ML estimates for materials that may not exist (not calculations)

As(0001)/monolayer ZrS3 contact; ML-r²SCAN+rVV10 with HSE06 band edges (remark: this method failed a lab check); electron barrier: 0.2 eV
monolayer SnO on ZrC(100); ML-r²SCAN+rVV10 with HSE06 band edges (remark: this method failed a lab check); electron barrier: 1.8 eV
TiSe2/monolayer MoSe2 contact; ML-r²SCAN+rVV10 with HSE06 band edges (remark: this method failed a lab check); electron barrier: 1.5 eV
NiAl(110)/monolayer α-In2Se3 (tetrahedral In down) contact; ML-r²SCAN+rVV10 with HSE06 band edges (remark: this method failed a lab check); electron barrier: 0.6 eV
RhTe2/monolayer SnS2 contact; ML-r²SCAN+rVV10 with HSE06 band edges (remark: this method failed a lab check); electron barrier: 0.3 eV
Re(0001)/monolayer SnSe contact; ML-r²SCAN+rVV10 with HSE06 band edges (remark: this method failed a lab check); electron barrier: 0.7 eV
Bi(01-12)/monolayer WS2 contact; ML-r²SCAN+rVV10 with HSE06 band edges (remark: this method failed a lab check); electron barrier: 0.5 eV
In(101)/monolayer HfS2 contact; ML-r²SCAN+rVV10 with HSE06 band edges (remark: this method failed a lab check); electron barrier: 0.2 eV
monolayer ZrNCl on Ag(100); ML-r²SCAN+rVV10 with HSE06 band edges (remark: this method failed a lab check); electron barrier: 0.1 eV
monolayer GaTe on Ti(0001); ML-r²SCAN+rVV10 with HSE06 band edges (remark: this method failed a lab check); electron barrier: 0.7 eV
Pt(110)/monolayer Bi2Te3 contact; ML-r²SCAN+rVV10 with HSE06 band edges (remark: this method failed a lab check); electron barrier: -0.4 eV
Sb(0001)/monolayer ZrS2 contact; ML-r²SCAN+rVV10 with HSE06 band edges (remark: this method failed a lab check); electron barrier: 0.3 eV
monolayer MoSi2N4 on Sn(100); ML-r²SCAN+rVV10 with HSE06 band edges (remark: this method failed a lab check); electron barrier: 0.4 eV
Mo(111)/monolayer arsenene contact; ML-r²SCAN+rVV10 with HSE06 band edges (remark: this method failed a lab check); electron barrier: 1.1 eV
Ag(111)/monolayer SnS2 contact; ML-r²SCAN+rVV10 with HSE06 band edges (remark: this method failed a lab check); electron barrier: 0.1 eV
IrTe2/monolayer MoTe2 contact; ML-r²SCAN+rVV10 with HSE06 band edges (remark: this method failed a lab check); electron barrier: 0.9 eV
monolayer WSi2N4 on Au(100); ML-r²SCAN+rVV10 with HSE06 band edges (remark: this method failed a lab check); electron barrier: 1.5 eV
Au(111)/monolayer Bi2Te3 contact; ML-r²SCAN+rVV10 with HSE06 band edges (remark: this method failed a lab check); electron barrier: -0.6 eV
monolayer MoSe2 on ZrC(100); ML-r²SCAN+rVV10 with HSE06 band edges (remark: this method failed a lab check); electron barrier: 0.3 eV
Cu3Au(111)/monolayer PtSe2 contact; ML-r²SCAN+rVV10 with HSE06 band edges (remark: this method failed a lab check); electron barrier: 0.9 eV
monolayer BiOI on Ag(110); ML-r²SCAN+rVV10 with HSE06 band edges (remark: this method failed a lab check); electron barrier: -0.6 eV
CuZn(110)/monolayer Bi2Se3 contact; ML-r²SCAN+rVV10 with HSE06 band edges (remark: this method failed a lab check); electron barrier: -0.8 eV
monolayer WSSe (Se side down) on TiS2; ML-r²SCAN+rVV10 with HSE06 band edges (remark: this method failed a lab check); electron barrier: 2.0 eV
Td-MoTe2/monolayer WS2 contact; ML-r²SCAN+rVV10 with HSE06 band edges (remark: this method failed a lab check); electron barrier: 0.9 eV
Bi(01-12)/monolayer GeS contact; ML-r²SCAN+rVV10 with HSE06 band edges (remark: this method failed a lab check); electron barrier: 1.1 eV
Mg(10-10)/monolayer GaS contact; ML-r²SCAN+rVV10 with HSE06 band edges (remark: this method failed a lab check); electron barrier: 0.3 eV
monolayer PtTe2 on Re(10-10); ML-r²SCAN+rVV10 with HSE06 band edges (remark: this method failed a lab check); electron barrier: 1.1 eV
NiSi2(111)/monolayer WSe2 contact; ML-r²SCAN+rVV10 with HSE06 band edges (remark: this method failed a lab check); electron barrier: 0.9 eV
monolayer SnS on Ca2N; ML-r²SCAN+rVV10 with HSE06 band edges (remark: this method failed a lab check); electron barrier: 0.9 eV
Hf(0001)/monolayer GaS contact; ML-r²SCAN+rVV10 with HSE06 band edges (remark: this method failed a lab check); electron barrier: 1.7 eV
Ta(110)/monolayer arsenene contact; ML-r²SCAN+rVV10 with HSE06 band edges (remark: this method failed a lab check); electron barrier: 1.0 eV
Zn(0001)/monolayer SnS contact; ML-r²SCAN+rVV10 with HSE06 band edges (remark: this method failed a lab check); electron barrier: 0.9 eV